| Compound | Symmetry | Functional | Predicted electronic band gap [eV] |
|---|---|---|---|
| RuInBi2O6 | P2_1/c | ML-HSE06 | 1.91 |
| SnInS2 | R-3m | ML-HSE06 with spin-orbit coupling | 0.00 |
| MoFe2Mn2Sc2O13 | Fd-3m | ML-HSE06 | 2.46 |
| NaCs3Ge2Si2 | Pnma | ML-HSE06 | 1.88 |